Within ML-r²SCAN+U, MnB2Mo4O16 [P21/c] is found to have a bulk modulus K of 35 GPa.